Surrogate-model predictions

| compound | theory | work of separation [J/m²] |
|---|---|---|
| PdHg (101) (P4/mmm) deposited on Nb6C5 (11-1) (C2/m) | estimated r2SCAN+rVV10 | 2.64 |